All results below come from a machine-learned surrogate that estimates what the named method would give; none is a calculation or measurement. Some random noise has been added.

Density functional theory with estimated DFT (r2SCAN) puts the bulk-to-interface transfer energy (dopant energy at the best interface site minus that in the semiconductor) for the P_Si substitutional defect at the interface that Si (100) forms with NbNi3 (remark: an idealized interface) at -0.73 eV.
The estimated hybrid DFT (HSE06) number for the interstitial trapping energy of one Au atom in an interstitial position held at the vacancy-centred NV cluster in germanium (remark: all defects neutral) is about 4.37 eV.
For reference, the estimated hybrid DFT (HSE06) binding energy (positive if they attract) (between neutral defects) for a vacancy of Ge next to Au on Ge's site in diamond-cubic Ge (Fd-3m) is 0.55 eV.
System: Ba (110) on B-terminated VB2 (0001) (aluminium diboride structure) with a sheet density of 8.0e14 N atoms per cm² trapped beneath the film (remark: not checked against measurements); functional: estimated DFT (r2SCAN); work of separation (relaxed separated slabs minus the joined interface, per unit area, with the impurity on its preferred side): 1.6 J/m^2.
The estimated hybrid DFT (HSE06) prediction for the binding energy (positive if they attract) (between neutral defects) of the S_i-Mg_Si complex in zinc-blende SiGe (ordered alloy) is 1.35 eV.
For a vacant site bordered by two Zn and two Bi in substitutional positions in diamond-cubic Ge (Fd-3m), the total complex binding energy (summed formation energies of the neutral constituents minus that of the neutral cluster) at the estimated hybrid DFT (HSE06) level of theory is 5.5 eV.
The estimated r2SCAN+rVV10 result for the relaxed interfacial work of separation of Cu (001) on SiC (11-20) (4H structure) with O at 1/4 monolayer coverage trapped beneath the film (remark: this method failed its lab check) is 2.7 J/m^2.
For a system consisting of the (Cl$_\text{O}$–Ti$_\text{i}$) defect complex in monoclinic Ga$_{2}$O$_{3}$, the estimated hybrid DFT (HSE06) binding energy (positive if they attract) (between neutral defects) is -1.8 eV.
In this work, the segregation energy (minimum dopant energy over interface sites minus its energy within the semiconductor) for Sb on the Si sublattice located at the SiGe (100)/ZrGe boundary (remark: an idealized interface) at the estimated DFT (r2SCAN) level is about -1.6 eV.
The table lists the estimated r2SCAN+rVV10 work of separation (relaxed separated slabs minus the joined interface, per unit area, with the impurity on its preferred side) for Re (0001) deposited over S at 2/3 monolayer coverage on VB (111) (CrB structure) (remark: this method has passed no lab check, and failed one on pairs that react) as about 1.40 J/m^2.
Estimated DFT (r2SCAN) predicts the interfacial segregation energy for an interface between CrGe (FeSi type) and Si (111) containing substitutional Al on the Si site (remark: an idealized interface) to be -1.71 eV.
For Cu (001) on MgB2 (10-11) (aluminium diboride structure) with 0.62 ML of S trapped beneath the film (remark: this method has passed no lab check, and failed one on pairs that react), the work of separation after relaxation at the estimated r2SCAN+rVV10 level of theory is 1.74 J/m^2.
For the pair binding energy (neutral defects, energy cost of separating the pair) for a Cu_i-Ta_Ge pair in zincblende Si0.5Ge0.5 (ordered arrangement of the alloy atoms), the estimated hybrid DFT (HSE06) value is 1.0 eV.
